Rough figures, taken from calculations and perturbed at random

With approximate HSE06, we obtain for an O<sub>i</sub>-F<sub>O</sub> pair in alpha-Al<sub>2</sub>O<sub>3</sub> (remark: the host may rearrange around F_O–O_i(+2); the host may rearrange around F_O–O_i(+1)) a (+2/+1) thermodynamic transition level above the valence band edge of 0.7 eV.
Calculations on a Ti<sub>Si</sub>-S<sub>C</sub> pair in 4H-SiC with approximate HSE06 yield a complex binding energy (energy released on pairing) for neutral pair from neutral constituents of 1.79 eV.
Calculations on Mn migration by the interstitial mechanism in AlN [P63mc] (wurtzite, charge +1) with approximate HSE06 (remark: The lowest form's or the saddle's largest moves, in the smaller cell and then in HSE06, add up to over 0.8 Å, so HSE06's value is less sure; At the highest saddle the closed shell isn't the lowest electronic state; If the spin changes on the way, to 4 unpaired electrons, the barrier in r2SCAN could be as low as 0.92 eV; If the spin changes on the way, to 4 unpaired electrons, the barrier in HSE06 could be as low as 0.72 eV; If the spin changes on the way, to 2 unpaired electrons, the barrier in r2SCAN in the smaller cell could be as low as 1.69 eV) yield a 2D migration barrier in the (0 0 1) plane of 2.61 eV.
Calculations on Al on La's site next to Sr on La's site in hexagonal La2O3 [P-3m1] with approximate HSE06 yield a (0/-1) thermodynamic transition level above the valence band edge of 0.81 eV.
Calculations on a F<sub>i</sub>-O<sub>N</sub> pair in GaN with approximate HSE06 (remark: F_i can rearrange into a lower defect) yield a complex binding energy (energy released on pairing) for O<sub>N</sub><sup>+1</sup> + F<sub>i</sub><sup>-1</sup> ⇌ (O<sub>N</sub>–F<sub>i</sub>)<sup>0</sup> of 0.85 eV.
Calculations on interstitial N next to interstitial N in monoclinic HfO2 [P21/c] with approximate HSE06 (remark: N_i–N_i(+6) may not be converged) yield a (+6/+4) thermodynamic transition level above the valence band edge of 0.11 eV.
With approximate HSE06, we obtain for a Ti<sub>Hf</sub>-La<sub>Hf</sub> pair in HfZrO<sub>4</sub> [Pc] (an ordered alloy) (remark: the host may rearrange around La_Hf–Ti_Hf(+1); the host may rearrange around La_Hf(+1)) a complex binding energy (energy released on pairing) for La<sub>Hf</sub><sup>+1</sup> + Ti<sub>Hf</sub><sup>0</sup> ⇌ (La<sub>Hf</sub>–Ti<sub>Hf</sub>)<sup>+1</sup> of 0.65 eV.
Calculations on a F<sub>i</sub>-Mg<sub>Zr</sub> pair in monoclinic ZrO<sub>2</sub> [P2<sub>1</sub>/c] with approximate HSE06 (remark: Mg_Zr–F_i(-1) can rearrange into a lower defect; Mg_Zr–F_i can rearrange into a lower defect; the host may rearrange around Mg_Zr(+2); F_i(+1) can rearrange into a lower defect; F_i can rearrange into a lower defect) yield a complex binding energy (energy released on pairing) for Fermi level at the host's own trapped hole's level of -0.72 eV.